Estimates for ideal, clean interfaces

compound, theory, remark, work of separation [J/m²]
CdS(100) (F-43m) covered by Cu2SnTe3(010) (Imm2), ML-predicted r²SCAN+rVV10, this method failed a lab check: work of separation, 0.73
Nb(110) (Im-3m) covered by LaMg3(110) (Fm-3m), ML-predicted r²SCAN+rVV10, -, 2.55
P63/mmc CuScO2(11-20) on R3c ZnSnO3(11-20), ML-predicted r²SCAN+rVV10, -, 1.55
LaAlO3(100) (Pm-3m) covered by TiGa3(001) (I4/mmm), ML-predicted r²SCAN+rVV10, this method failed a lab check: work of separation, 2.06
P63/mmc MoS2(0001) on Pnma PbBi2S4(001), ML-predicted r²SCAN+rVV10, -, 0.26
TiO2(101) (I41/amd) covered by GaSb(110) (F-43m), ML-predicted r²SCAN+rVV10, -, 0.28
Rh(001) on an Al2SiO5(001) substrate, ML-predicted r²SCAN+rVV10, this method failed a lab check: a work of adhesion's change between two substrates, 1.21
Rh(111) on a NaCl(001) substrate, ML-predicted r²SCAN+rVV10, this method failed a lab check: a work of adhesion's change between two substrates, 0.51
TiAl(101) on a Ta2C(0001) substrate, ML-predicted r²SCAN+rVV10, "this method has passed no lab check, and failed one on pairs that react", 4.5
LiNbO2(0001) (P63/mmc) covered by TiAl3(101) (I4/mmm), ML-predicted r²SCAN+rVV10, this method failed a lab check: work of separation, 0.93
InGaAs2(100) (P-4m2) [zincblende (110)] covered by NiAl(110) (Pm-3m), ML-predicted r²SCAN+rVV10, this method failed a lab check: work of separation, 1.59
Pm-3m Ni3Si(111) on Pm-3m Pd3Sn(111), ML-predicted r²SCAN+rVV10, -, 3.26